Be4Bi2O (beryllium bismuth oxide) in I4/mmm, No. 139, interstitial beryllium (Be_i) diffusion, ion charge: 2, path: the easiest by ML-HSE06 on a learned potential's paths -> diffusion barrier 0.52 eV